Estimated by a model fitted to DFT

| Compound | Method | Remark | Ideal work of separation [J/m^2] |
|---|---|---|---|
| P6/mmm ZrB2(11-20) on R-3m RbLaS2(10-14) | estimated r2SCAN+rVV10 | this method failed a lab check: work of separation | 1.07 |